| Compound | Symmetry | System | Functional | Remark | Result |
|---|---|---|---|---|---|
| MgCu2 on CdS(10-10) | - | - | ML-r2SCAN with HSE06 band edges | this method failed a lab check | n-type SBH 0.06 eV |
| praseodymium zinc tantalum oxide (Pr2Zn2Ta2O) | P6_3/mmc | Ta–Zn antisite pair, charge: 0 | ML-r2SCAN+rVV10 | - | defect formation energy E_form of a closely spaced antisite pair 2.04 eV |
| Rh-Pd-Ag compound RhPd4Ag | C2/m | - | ML-DFT-HSE06 | - | predicted energy band gap 0.00 eV |
| TaAs(001)/AgLaOS(102) interface | - | - | ML-r2SCAN+rVV10 with HSE06 band edges | this method failed a lab check | n-type SBH 0.38 eV |
| Fm-3m Cu(100) on R-3m KNdS2(10-11), fit 2 | - | - | ML-r2SCAN+rVV10 | this method failed a lab check | work of separation (WoS) 0.80 J/m2 |
| CdSr3O4 | Pmmm | at 300 K | ML-DFT-r2SCAN | - | k_L (no isotope scattering) 5.3 W/mK |
| strontium copper indium oxide (Sr2CuInO4) | Cm | - | ML-DFT-r2SCAN | - | incompressibility 88 GPa |
| Co (cobalt metal) | I-43m | single aluminum impurity atom | ML-DFT-r2SCAN | - | heat of solution ΔH_sol from the pure element -0.92 eV |
| ScKSiO4 | Pnma | - | ML-DFT-r2SCAN | without LO-TO splitting | maximum zone-center phonon frequency (no LO-TO splitting) 1035 cm^-1 |
| KAu(SO4)2 | Amm2 | - | ML-DFT-r2SCAN | - | m_h* 5.5 m₀ |
| Ta3Zr6Si4Sb2 | P222_1 | - | ML-DFT-PBEsol | - | predicted energy band gap 0.00 eV |
| TiTe2/ML HfS2 junction | - | - | ML-r2SCAN+rVV10 with HSE06 band edges | this method failed a lab check | n-type SBH 0.29 eV |
| In4Ca2Si3S15 | R-3m | - | ML-r2SCAN+rVV10 | without LO-TO splitting | maximum zone-center phonon frequency (no LO-TO splitting) 590 cm^-1 |
| nickel zinc silicide (Ni2Zn5Si) | I4/mmm | - | ML-DFT-r2SCAN | - | ħω_p 6.32 eV |
| Ca(N3)2 (calcium diazide) | Fddd | - | ML-DFT-r2SCAN | - | formation energy from the elements -0.19 eV atom⁻¹ |
| LiRhO2(10-14) covered by Na2Se(110) | - | - | ML-r2SCAN+rVV10 | this method failed a lab check | work of separation (WoS) 0.80 J/m2 |
| hafnium tin nitride (Hf3SnN2) | P6_3/mmc | (10-10) face | ML-RPBE | - | RPBE-calculated sulfur adsorption energy ΔE_S* -2.12 eV |
| Cs2GeO3 (caesium metagermanate) | P1 | - | ML-r2SCAN+rVV10 | - | G-modulus 12.3 GPa |
| interface of In0.4375Ga0.5625As0.4375Sb0.5625 with GaP0.1875As0.8125, strained to InAs (001) | - | - | ML-HSE06+SOC | this method failed a lab check | conduction band lineup (GaAs0.8125P0.1875 measured from In0.4375Ga0.5625As0.4375Sb0.5625) -0.14 eV |
| Ga6Ge87Se7 glass | - | - | ML-r2SCAN+D3 | a learned potential made the glass | ΔE_form -0.12 eV atom⁻¹ |
| Si0.9Ti0.1O1.15N0.567 glass | - | - | ML-DFT-r2SCAN | a learned potential made the glass | ΔE_form -2.22 eV atom⁻¹ |
| LaMn | Pnma | - | ML-DFT-r2SCAN | - | incompressibility 35.5 GPa |
| TiRe on GaN(10-10) | - | - | ML-r2SCAN with HSE06 band edges | this method failed a lab check | n-type SBH 0.65 eV |
| Ga2I8S21 | P3m1 | vacancy-mediated gallium self-diffusion, ion charge: 1, path: the easiest | ML-r2SCAN on a learned potential's paths | - | barrier height for migration 1.18 eV |